Estimates for ideal, clean interfaces

Task: estimate the surrogate r2SCAN+rVV10 result for cadmium(0001)/zircon-type hafnium silicate (100) (remark: this method failed a lab check: a work of adhesion's change between two substrates).
Answer: ideal work of separation 0.49 J/m2

Task: estimate the surrogate r2SCAN+rVV10 result for chromium dioxide (110) (P4_2/mnm)/Cs2P3(001) (Fmmm) (remark: this method failed a lab check: work of separation).
Answer: ideal work of separation 0.98 J/m2

Task: estimate the surrogate r2SCAN+rVV10 result for YbIn(110) (Pm-3m)/molybdenum dioxide (100) (P2_1/c).
Answer: ideal work of separation 2.04 J/m2

Q: What does surrogate r2SCAN+rVV10 give for tin(110) (I4_1/amd)/titanium nitride (100) (Fm-3m)?
A: The ideal work of separation is 1.02 J/m2.